Approximate values from a learned model (not simulated directly)

| crystal | theory | remark | static dielectric constant |
|---|---|---|---|
| a-Nb0.49Ti0.32La0.19O2.15 | ML-DFT (r2SCAN) | a learned potential made the glass | 26.1 |